Estimates from a network trained on simulations for materials that may not exist.

BaZnIn2 (Cmcm) by ML-DFT-r2SCAN -> electron-phonon resistivity at 300 K 41.4 uOhm cm
Ti5As3O(11-20) slab (P63/mcm) by ML-DFT-PBEsol -> E_vac − EF 4.11 eV
Zr4O5N2(010) slab (Cm) by ML-DFT-r2SCAN -> valence band maximum below the vacuum level 5.31 eV
BaO(100) (Fm-3m)/PbZrO3(100) (Pbam) by ML-r²SCAN+rVV10 with HSE06 band edges -> valence band discontinuity ΔEv (positive if higher in BaO) 0.25 eV
bilayer TaTcTe4 by ML-r²SCAN+rVV10 (remark: this method failed a lab check) -> separation work 0.346 J/m²
AlGaN2(0001) covered by LaPd5 by ML-DFT-r2SCAN -> areal energy density of the interface 0.96 J/m²
GaP(001) covered by Ta5Si3 by ML-DFT-r2SCAN -> areal energy density of the interface 1.26 J/m²
Fm-3m CaS(100) on I-42d CuGaSe2(110) by ML-r²SCAN+rVV10 with HSE06 band edges -> valence band discontinuity ΔEv (positive if higher in CaS) -1.27 eV
Fe3Co4Ga2(01-12) slab (P-3m1) by ML-DFT-r2SCAN -> E_vac − EF 4.71 eV
Ag2Pt3S4 (P21/c), platinum antisite on the silver site (Pt_{Ag}), in the growth limit that most favours this defect by ML-r²SCAN with HSE06 band edges (remark: further charges may be stable) -> midgap formation energy 1.00 eV
bilayer AgGaS2H3 by ML-r²SCAN+rVV10 (remark: this method failed a lab check) -> separation work 0.286 J/m²
GaGeO3 (P-31m), fluorine replacing oxygen (F_{O}), in the growth limit that most favours this defect by ML-r²SCAN with HSE06 band edges (remark: further charges may be stable) -> midgap formation energy 0.41 eV
PtF4(100) (Fdd2) covered by Ti3AlN(100) (Pm-3m) by ML-r²SCAN+rVV10 (remark: this method failed a lab check) -> interface separation energy 5.42 J/m²
Ca5BiN4F2 (P21) by ML-DFT-r2SCAN -> estimated band gap 0.24 eV
K2AuP (Cmcm), strontium replacing potassium (Sr_{K}), in the growth limit that most favours this defect by ML-r²SCAN+rVV10 with HSE06 band edges (remark: further charges may be stable) -> midgap formation energy 0.23 eV
Ce6YO12 (R-3) by ML-DFT-r2SCAN -> estimated band gap 0.00 eV
non-crystalline Li0.81In0.12Ga0.07O0.69 by ML-DFT-r2SCAN (remark: a learned potential made the glass) -> static relative permittivity 9.9
C16Cl14Br2O4Ru(110) slab (C2/c), from the bulk band edges by ML-DFT-HSE06 -> valence band maximum below the vacuum level 6.60 eV
NaAgGa2Se4 (I-4) by ML-DFT-r2SCAN -> elastic shear modulus 12.5 GPa
TaRuSe4 bilayer by ML-r²SCAN+rVV10 (remark: this method failed a lab check) -> separation work 0.360 J/m²
TlPbLaBr6 (P-31c) by ML-r²SCAN+rVV10 -> me* 11.0 m_e
Sc3Cd12Bi (P4/mmm) by ML-DFT-r2SCAN -> plasma energy 4.40 eV
a-SiO2/a-HfO2 (oxide layer: 75% Ca + 25% Na) by ML-DFT-r2SCAN (remark: a learned potential made the glass; this method failed a lab check; the HfO2 is largely crystalline) -> threshold voltage shift -1.096 V
Li3AuSe2 (Ibam) by ML-DFT-r2SCAN -> me* 0.41 m_e